Machine-learning estimates, not calculations

{"compound": "4H-SiC", "system": "migration of the I(Si)–V(Si) pair, neutral charge state", "method": "ML-estimated HSE06", "migration barrier [eV]": 5.01}